crystal & space group & functional & remark & result \\
\hline
amorphous Sr48B52 at 1.643 g/cm³ & - & ML-r2SCAN+rVV10 & a learned potential made the glass & formation energy per atom -0.15 eV per atom \\
Ba2Ca2Mn2O2P3 & Cmm2, no. 35 & ML-r2SCAN+rVV10 & - & estimated band gap 0.00 eV \\
Bi12N3Nb4O25Zr & P1, no. 1 & ML-DFT-r2SCAN & without LO-TO splitting & highest optical phonon frequency at Γ 897 1/cm \\
La3Au/ZrO2 stack & - & ML-DFT-r2SCAN & a learned potential made the glass & unrelaxed work of separation 3.77 J/m^2 \\